# Predictions of a model fitted to DFT for possibly hypothetical materials (not simulated directly)

formula & space group & functional & remark & result \\
\hline
trigonal LuSnSbO6 & P312 & ML-r²SCAN & - & electronic permittivity 3.78 \\
SrZr0.25Hf0.75O3/LaGa0.5In0.5O3 interface on SrTiO3(001) & - & an ML model of a dielectric-dependent hybrid with spin–orbit coupling & this method failed a lab check & hole barrier from the first layer into the second -0.42 eV \\
Ti4ZnB4N & P63/mmc & ML-PBEsol & - & phonon-limited resistivity at 300 K 42.6 μΩ cm \\
Au(001) on LaAlO3(10−10) (rhombohedral perovskite structure) & - & ML-r2SCAN+rVV10 with HSE06 band edges & - & electron barrier 2.44 eV \\